Estimates, from a fitted model

Columns: ML-estimated high-frequency dielectric constant; ML-estimated bandgap [electron volts]; ML-estimated thermal conductivity [W/(m K)]
Bi0.55Y0.45VO4 | 4.98, 2.59, 2.24
Mg3AlF9 | 1.87, 11.92, 7.7
CdS4Fe2 | 7.8, 0.87, 4.02
Zr2Zn3O7 | 4.11, 4.46, 3.56
Cu8GeO6 | 6.1, 1.92, 1.97
Fe2Mo3N8 | 11.5, 0.84, 10.7
MgNb2Pb3S9 | 9.4, 1.38, 0.68
Hg4GeSe6 | 9.9, 0.95, 0.58
TeS2 | 8.9, 1.82, 1.79
VY0.59Bi0.41O4 | 4.74, 2.68, 2.39
Sr2Be4InN5 | 4.88, 2.65, 4.06
LuInSe2O | 7.2, 1.74, 1.73
SO | 3.18, 3.51, 4.33
TePRh | 19.0, 0.74, 13.5
Hf0.198Co0.792Se | 14.7, 0.54, 2.10
PrInTe2O | 8.8, 1.16, 1.12
Al0.28In0.04Ga0.68N0.9P0.1 | 5.2, 3.33, 13.0
AgAl2F7 | 1.96, 6.76, 2.70
BaSe2S5 | 5.4, 2.27, 0.96
LaGdO3 | 4.35, 5.60, 2.12
MnGa2Br8 | 3.46, 4.05, 0.83
CsTiPO5 [Pna21] | 3.46, 3.33, 1.93
Sr2GaClN2 | 4.27, 2.61, 2.55
CsTaBr6 | 3.80, 2.63, 0.488